Output of a DFT surrogate for known or invented materials (not first-principles results).

[ML-DFT-r2SCAN] tetragonal Hf8YCaC3N7 (space group No. 123): estimated band gap Eg = 0.00 eV
[ML-DFT-HSE06] orthorhombic Sb2P2Se5O5 (space group No. 19), (011) face, from the bulk band edges: ionization potential (IP) = 6.57 eV
[ML-r2SCAN+rVV10] Nb0.59La0.41O2.09 glass (remark: a learned potential made the glass): energy of formation from the elements = -3.27 eV/atom
[ML-r2SCAN+rVV10 with HSE06 band edges] CuAu(101) on Al2O3(11−20) (corundum structure): Schottky barrier to the conduction band = 3.50 eV
[ML-r2SCAN+rVV10] monoclinic C3H2F3N3O (space group No. 14): conduction-band effective mass = 5.4 mₑ
[ML-DFT-r2SCAN] IrV3 on amorphous HfO2 (remark: a learned potential made the glass): work per unit area to separate the interface without relaxation = 3.26 J m⁻²
[ML-r2SCAN+rVV10] amorphous Si74Se26 oxide (remark: a learned potential made the glass): mass density = 2.75 g/cc
[ML-DFT-r2SCAN] Al3Ti8Se8F4 (space group P-3m1), (01-12) surface: E_vac − EF = 4.04 eV